Output of a DFT surrogate for real and hypothetical materials (not first-principles results)

When CuCoF₇ in Imma, #74 is calculated with ML-r2SCAN+U, the bulk elastic modulus is 31.0 GPa. When an Er₃Si₅/ZnO (101̄0) stack is calculated with ML-r2SCAN with HSE06 band edges (remark: this method failed a lab check; 4f levels left out), the n-type Schottky barrier is -0.40 eV. When ZrAl₃Pt₃₂ in C2/m, #12 is calculated with ML-PBEsol with spin–orbit coupling, the intrinsic resistivity at 300 K is 39.4 uOhm cm. We ran ML-r²SCAN on Cd₁₀SiW₃N₁₄ in Pna2₁, #33 and found that its ε(0) is 12.0. We ran ML-HSE06 on CsPbVO5 in C2/c and found that its predicted band gap is 2.90 eV. We ran ML-HSE06 on Y₄Ti₃Se₄S₃ in P3m1, #156 and found that its predicted band gap is 0.00 eV. We ran ML-PBEsol on the (301) surface of Os5As3 in I4/mcm and found that its specific surface energy is 1.19 J m⁻². We ran ML-r²SCAN on BaMg7 in P-6m2 and found that its plasma frequency is 3.75 eV. When Sr2Ca3La5As5S5 in R3m is calculated with ML-r²SCAN, the G is 36.6 GPa. When GeCdSi2P4 in I-4 is calculated with ML-r2SCAN+rVV10, the average LTC at 300 K excluding isotope scattering, from r2SCAN Boltzmann transport calculations is 12.8 W m⁻¹ K⁻¹. We ran ML-r²SCAN on MnAu₄Ru₂ in I4/mmm, #139 and found that its plasma frequency is 4.35 eV. We ran ML-r²SCAN on Sr₃Ti₄Al₄ in Immm, #71 and found that its plasma frequency is 1.48 eV. We ran ML-r2SCAN+rVV10 with HSE06 band edges on P-421c Pd4Se(001) on P3221 SiO2(10-10) (remark: this method failed a lab check) and found that its n-type Schottky barrier is 4.13 eV. We ran ML-r²SCAN on an amorphous SiO₂/HfO₂ stack with an oxide layer whose cations are 75% phosphorus and 25% cerium (remark: a learned potential made the glass; this method failed a lab check; the HfO2 is largely crystalline) and found that its threshold-voltage change (ΔVTH) is -0.635 V. When W2Tc5Ge2 in P3m1 is calculated with ML-PBEsol, the intrinsic resistivity at 300 K is 49 uOhm cm. We ran ML-HSE06 with spin–orbit coupling on the GaSb₀.₉₃₇₅As₀.₀₆₂₅/In₀.₂₅Al₀.₇₅As₀.₅₆₂₅Sb₀.₄₃₇₅ heterojunction (substrate: InP(001)) (remark: this method failed a lab check) and found that its valence band step from In₀.₂₅Al₀.₇₅As₀.₅₆₂₅Sb₀.₄₃₇₅ to GaAs₀.₀₆₂₅Sb₀.₉₃₇₅ is 0.73 eV. When the In₀.₁₈₇₅Ga₀.₈₁₂₅P₀.₅Sb₀.₅/Al₀.₄₃₇₅In₀.₅₆₂₅P heterojunction (substrate: Ge(110)) is calculated with ML-HSE06 with spin–orbit coupling (remark: this method failed a lab check), the conduction band step from In₀.₁₈₇₅Ga₀.₈₁₂₅P₀.₅Sb₀.₅ to In₀.₅₆₂₅Al₀.₄₃₇₅P is 0.06 eV. When NbNi3 in Pm-3m is calculated with ML-PBEsol, the predicted band gap is 0.00 eV. When a (1 0 1̄)-oriented surface of Sr₃PdAu₃ in C2/m, #12 is calculated with ML-r²SCAN, the specific surface energy is 0.60 J m⁻². We ran ML-r²SCAN on Li2Dy3Ga9 in Immm and found that its G is 51 GPa. We ran ML-r2SCAN with HSE06 band edges on C on O's site in Sr4GeSi3O8(OH)8 in C2 (in the growth that favours it most) (remark: further charges may be stable) and found that its formation energy for EF in the middle of the band gap is 5.46 eV. When β-In0.25Ga1.75O3/β-Al1.25In0.25Ga0.5O3 on β-Al0.5In0.25Ga1.25O3(−201) is calculated with an ML model of a dielectric-dependent hybrid with spin–orbit coupling (remark: this method failed a lab check), the valence band step from β-Al₁.₂₅In₀.₂₅Ga₀.₅O₃ to β-In₀.₂₅Ga₁.₇₅O₃ is 0.27 eV. When the GaSb/Al₀.₈₇₅In₀.₁₂₅Sb heterojunction (substrate: InAs(001)) is calculated with ML-HSE06 with spin–orbit coupling (remark: this method failed a lab check), the valence band step from In₀.₁₂₅Al₀.₈₇₅Sb to GaSb is 0.34 eV. We ran ML-r²SCAN on a neutral silver monovacancy in ordered AgHg₀.₅Mg₁.₅GaS₄ in P1, #1 (Ag-rich) and found that its formation energy is 1.55 eV.